Estimates, from a fitted model

# ML-estimated fundamental gap [electron volts]; ML-estimated bulk modulus [GPa]; ML-estimated thermal conductivity k [W/(m K)]
Cu2BaSn0.67Ge0.33S4 (I-4), 2.05 57 0.91
BeLu2S4, 3.07 78 2.97
CsAu3Te2, 1.53 14 0.60
Sb0.08As1.92Se3, 1.80 19 1.04
Cd0.32Zn0.68O, 2.68 130 12.0
Ba2Zn0.198Cd0.002B2S5.2, 3.47 33 1.04
Si3Sb3Ir, 0.77 100 6.5
EuKGeSe4, 1.39 24 0.96